triclinic RuCuTi<sub>2</sub>Y<sub>2</sub>O<sub>10</sub> (space group P1, No. 1)
functional: ML-r2SCAN
modulus of elasticity in shear: 70 GPa